Estimated by a model fitted to DFT

4H-SiC [P63mc], B on C's site next to Mg on Si's site by surrogate HSE => pairing energy (positive means attraction) for (B_C-Mg_Si)³⁻ formed from B_C¹⁻ + Mg_Si²⁻ -1.76 eV